## C2/m Gd3BiO3(001) with a Fm-3m SnF3(100) overlayer
ML-r2SCAN+rVV10 with HSE06 band edges results
remark: 4f levels left out
valence offset (film less substrate): -3.7 eV

## Fm-3m NaCl(100) with an I4/mmm Ba2SnO4(001) overlayer
ML-r2SCAN+rVV10 with HSE06 band edges results
valence offset (film less substrate): 1.4 eV

## Li3GaF6 (P21/c)
ML-r²SCAN results
electronic permittivity: 2.1

## Pt3Sn(111) bonded to CuAl2-structured W2B(101)
ML-r2SCAN+rVV10 results
remark: this method failed a lab check
work of separation: 4.3 J/m²

## Nb2MnCo3 (P63/mmc), (0001) surface
ML-r²SCAN results
work function: 4.0 eV

## cobalt titanium sulfide (CoTi2S4) (C2/m), (101) surface plane
ML-r²SCAN results
surface energy: 0.6 J/m²

## NaAlH4 (P21/c)
ML-r²SCAN results
bulk modulus: 16 GPa

## silver magnesium aluminum sulfide (Ag2MgAl2S5) (Cm)
ML-r²SCAN results
electronic permittivity by r2SCAN: 4.9

## platinum copper silicide (Pt5Cu2Si) (Pbam)
ML-r²SCAN results
bulk modulus: 228 GPa

## monolayer WSSe (S side down) on Ru(0001)
ML-r2SCAN+rVV10 with HSE06 band edges results
remark: this method failed a lab check
electron barrier: 0.7 eV

## Cu2HgSnSeS3 (Cm), at 300 K
ML-r²SCAN results
isotopically pure lattice thermal conductivity: 1.8 W/(m K)

## Li6Ba8Cd2PF23 (Imm2)
ML-r²SCAN results
formation energy: -3.5 eV per atom